Rough figures, taken from calculations and perturbed at random

formula & space group & case & functional & remark & E(3−/4−) - E_VBM [eV] \\
\hline
o-hafnium oxide & No. 29 & Ta atom occupying a Hf lattice site (Ta_Hf) & approximate DFT-HSE06 & some electrons of Ta_Hf(-3) may be the host's own; some electrons of Ta_Hf(-4) may be the host's own & 5.07 \\